the brookite-type TiO2 (110)/Cu3Au (111) interface was studied in ML-r2SCAN+rVV10 (remark: this method failed a lab check), where its work of separation equals 0.78 J/m². A neutral Rh-site vacancy in TaFe4Rh2 [P4_2/mnm] (Rh-rich conditions) was studied in ML-r²SCAN, where its formation energy equals 2.14 eV. Within ML-r²SCAN, Hf2Ti2SiS10 [R3m] is found to have a predicted energy gap of 0.41 eV. Ca3Bi4WO12 [P2_1/c] was studied in ML-r2SCANh, where its high-frequency dielectric constant equals 4.77. Within ML-r²SCAN, Ag3SBr [P2_1] is found to have a me* of 0.243 m₀. Within ML-r2SCAN+rVV10, Ag at infinite dilution in P [R-3m] is found to have an E_sol relative to the pure solute element of 1.23 eV. a solid solution of niobium in titanium at a temperature of 650 K was studied in ML-r²SCAN, where its segregation free energy at grain boundaries (ΔF_seg) equals -0.26 eV. the GaAs1−xSbx (x = 0.9375)/AlxGa1−xSb (x = 0.75) heterojunction on a (110) GaSb substrate was studied in ML-HSE06 + spin-orbit coupling (remark: this method failed a lab check), where its hole barrier from the first layer into the second layer equals 0.30 eV. Within ML-r2SCAN+rVV10 with HSE06 band edges, an Au (111) (Fm-3m) contact to Bi2TeO6 (110) (Cmce) (remark: this method failed a lab check) is found to have an electron injection barrier of 0.63 eV. Within ML-r2SCAN+rVV10, Pd at infinite dilution in Bi [R-3m] is found to have an E_sol relative to the pure solute element of 0.66 eV. Within ML-r²SCAN, ordered Ge0.5Si0.5Se2 (111) [Aea2] is found to have a γ_surf of 0.31 J/m². Within ML-HSE, RbPSe2S [P3] is found to have a predicted energy gap of 2.38 eV.